Rough figures, taken from calculations and perturbed at random

[approximate HSE06] zinc-blende GaAs (F-43m), Ga on As's site next to N on As's site: binding energy (positive if they attract) (Ga_As(+1) + N_As(0) → Ga_As–N_As(+1)) = 0.32 eV
[approximate HSE06] C (Fd-3m), O substituting for C and As occupying one C site side by side (remark: As_C–O_C(0) has rearranged away from the named sites): charge-conserving binding energy for As_C(+1) + O_C(-1) → As_C–O_C(0) = 3.47 eV
[approximate HSE06] Hf0.5Zr0.5O2 in hafnia's polar orthorhombic form, with Hf and Zr in alternate (001) planes, Sr-on-Hf substitution next to one Ti atom in place of a host Hf atom: energy gain upon Sr_Hf(-2) + Ti_Hf(-2) → Sr_Hf–Ti_Hf(-4) = -0.33 eV
[approximate HSE06] bixbyite In2O3, C_O substitutional defect paired with C substituting for O at nearest-neighbour distance (remark: a level of C_O–C_O may be missing): energy lowering upon pairing, C_O(+2) + C_O(+2) → C_O–C_O(+4) = 2.61 eV
[approximate HSE06] 4H-SiC (P63mc), vacant Si site beside an O_C substitution (remark: v_Si can rearrange into a lower defect): pair binding energy for a Fermi level at the valence band's top = 2.28 eV
[approximate HSE06] wurtzite AlN, Zn_Al-H_i complex: binding energy (positive if they attract) (between neutral defects) = 4.6 eV
[approximate HSE06] wurtzite GaN, As at a site normally held by N and P at a site normally held by N side by side: binding energy (positive if they attract) (As_N(+1) + P_N(0) → As_N–P_N(+1)) = 0.31 eV
[approximate HSE06] HfSiO4 (I41/amd), H_i-H_i pair: neutral binding energy = 4.63 eV